{"compound": "orthorhombic Zr₃As₂", "space_group": "Pnma, #62", "system": "(013)-oriented surface", "method": "ML-RPBE", "ΔE_H (RPBE) [eV]": -1.2}
{"compound": "monoclinic Mg₃PTe₂S₂", "space_group": "C2, #5", "system": "(101)-oriented surface", "method": "ML-BEEF-vdW, on RPBE's structures", "OOH adsorption energy (BEEF-vdW) [eV]": 2.9}
{"compound": "monoclinic Sc₅Se₅S₂", "space_group": "C2/m, #12", "system": "(001)-oriented surface", "method": "ML-RPBE", "ΔE_C (RPBE) [eV]": 3.7}
{"compound": "orthorhombic Ni₂MgTi", "space_group": "Pnma, #62", "system": "(001)-oriented surface", "method": "an ML model of the study of adsorption in HSE06+D4 (starting from r2SCAN's structures)", "H adsorption energy (HSE06+D4) [eV]": -0.8}
{"compound": "Ta2AlAu2", "space_group": "I4/mmm", "system": "(103) surface", "method": "an ML model of the study of adsorption in HSE06 (starting from r2SCAN+rVV10's structures)", "E_ad of O using HSE06 [eV]": -2.0}
{"compound": "tetragonal Be₂Y", "space_group": "I4₁/amd, #141", "system": "(001)-oriented surface", "method": "ML-RPBE", "ΔE_S (RPBE) [eV]": -3.4}
{"compound": "orthorhombic CrBa₃O₆", "space_group": "Cmc2₁, #36", "system": "(010)-oriented surface", "method": "ML-RPBE", "ΔE_H (RPBE) [eV]": -1.2}
{"compound": "TbNb3CuSi2Ge2", "space_group": "P3", "system": "(01-11) surface", "method": "ML-RPBE", "ΔE_N (RPBE) [eV]": -1.2}
{"compound": "Nb2O5", "space_group": "Pnma", "system": "(100) surface", "method": "ML-DFT (r2SCAN)", "ΔE_NH₃* (r2SCAN) [eV]": -1.2}
{"compound": "monoclinic Be₂Ti₅B₈", "space_group": "P2/m, #10", "system": "(110)-oriented surface", "method": "an ML model of the study of adsorption in HSE06+D4 (starting from r2SCAN's structures)", "H adsorption energy (HSE06+D4) [eV]": -1.2}
{"compound": "9R-IrBaO₃", "space_group": "R-3m, #166", "system": "(01-18)-oriented surface", "method": "ML-RPBE", "ΔE_H (RPBE) [eV]": -1.0}
{"compound": "monoclinic Zn₂V₃Rb₆TeSe₁₆", "space_group": "Cm, #8", "system": "(001)-oriented surface", "method": "ML-RPBE", "ΔE_O (RPBE) [eV]": 1.7}
{"compound": "VRhIrZn", "space_group": "F-43m", "system": "(110) surface", "method": "ML-RPBE", "ΔE_H (RPBE) [eV]": -0.5}
{"compound": "orthorhombic LiPo₄Te₃", "space_group": "Pbam, #55", "system": "(120)-oriented surface", "method": "ML-RPBE", "CO adsorption energy (RPBE) [eV]": 0.0}
{"compound": "HoPdIn", "space_group": "P-62m", "system": "(11-21) surface", "method": "ML-RPBE", "ΔE_H (RPBE) [eV]": -0.4}
{"compound": "orthorhombic Ni₂Mg₄Hf", "space_group": "Pbam, #55", "system": "(010)-oriented surface", "method": "ML-RPBE", "ΔE_O (RPBE) [eV]": -1.9}
{"compound": "NiZnAl2", "space_group": "P4/mmm", "system": "(111) surface", "method": "ML-RPBE", "ΔE_H (RPBE) [eV]": 0.1}
{"compound": "tetragonal Rh₄CaP₃", "space_group": "P4/mmm, #123", "system": "(001)-oriented surface", "method": "ML-DFT (r2SCAN)", "meta-GGA (r2SCAN) adsorption energy for *N [eV]": -0.7}
{"compound": "orthorhombic IrFeHf", "space_group": "Amm2, #38", "system": "(100)-oriented surface", "method": "an ML model of the study of adsorption in HSE06+D4 (starting from r2SCAN's structures)", "adsorption energy E_ads of CO calculated using HSE06 with the D4 dispersion correction [eV]": -2.7}
{"compound": "rhombohedral PbCuAsTe", "space_group": "R3m, #160", "system": "(0001)-oriented surface", "method": "an ML model of the study of adsorption in HSE06+D4 (starting from r2SCAN's structures)", "H adsorption energy (HSE06+D4) [eV]": 0.1}
{"compound": "Cu5AlGe", "space_group": "P4/mmm", "system": "(112) surface", "method": "ML-RPBE", "ΔE_O (RPBE) [eV]": -0.1}
{"compound": "Ga2MnSn", "space_group": "Fm-3m", "system": "(110) surface", "method": "ML-DFT (r2SCAN)", "ΔE_NH₃* (r2SCAN) [eV]": -0.6}
{"compound": "Ba2Rh5Sb4", "space_group": "Fmmm", "system": "(151) surface", "method": "ML-RPBE", "OH adsorption energy (RPBE) [eV]": -0.5}
{"compound": "Sc3In2Cd", "space_group": "P-3m1", "system": "(10-12) surface", "method": "ML-RPBE", "ΔE_Cl (RPBE) [eV]": -2.5}
{"compound": "tetragonal Mo₂S", "space_group": "P4/nmm, #129", "system": "(112)-oriented surface", "method": "ML-RPBE", "ΔE_N (RPBE) [eV]": -0.7}
{"compound": "orthorhombic Ga₄ZnCo", "space_group": "Ibam, #72", "system": "(010)-oriented surface", "method": "ML-DFT (r2SCAN)", "ΔE_CO* (r2SCAN) [eV]": -0.7}
{"compound": "orthorhombic In₄BaO₇", "space_group": "Cmcm, #63", "system": "(131)-oriented surface", "method": "ML-RPBE", "ΔE_H (RPBE) [eV]": -0.6}
{"compound": "monoclinic ordered Mo₀.₂₅W₀.₇₅Si", "space_group": "Pm, #6", "system": "(101)-oriented surface", "method": "an ML model of the study of adsorption in HSE06 (starting from r2SCAN's structures)", "E_ad of H using HSE06 [eV]": -0.8}
{"compound": "monoclinic Pt₄RuPd₂V", "space_group": "C2/m, #12", "system": "(31-2)-oriented surface", "method": "ML-RPBE", "CO adsorption energy (RPBE) [eV]": -1.6}
{"compound": "CaBe3O4", "space_group": "P-62c", "system": "(10-10) surface", "method": "an ML model of the study of adsorption in HSE06 (starting from r2SCAN's structures)", "E_ad of F using HSE06 [eV]": 0.3}
{"compound": "tetragonal Al₄Fe₃Mn", "space_group": "P4/mmm, #123", "system": "(104)-oriented surface", "method": "ML-DFT (r2SCAN)", "meta-GGA (r2SCAN) adsorption energy for *H [eV]": -0.6}
{"compound": "cubic PtSrGe", "space_group": "P2₁3, #198", "system": "(110)-oriented surface", "method": "an ML model of the study of adsorption in HSE06+D4 (starting from r2SCAN's structures)", "adsorption energy E_ads of N₂ calculated using HSE06 with the D4 dispersion correction [eV]": 0.2}